At the ML-r2SCAN+rVV10 level, monoclinic K2GaP2S6 [P21/c, monoclinic] shows a predicted gap slope with log volume of 0.2 eV.